# Machine-learning estimates for possibly hypothetical materials

monoclinic FeSiSnPSe4 [No. 7], V_Fe defect by ML-r2SCAN with HSE06 band edges (remark: further charges may be stable) -> E(0/−) - E_VBM 0.66 eV